# ML estimates for materials that may not exist (not first-principles results)

ML-r2SCAN run on SmTa4Ti3InIr3 (space group P31m) finished: ε2^inter(1.5 eV) = 30.0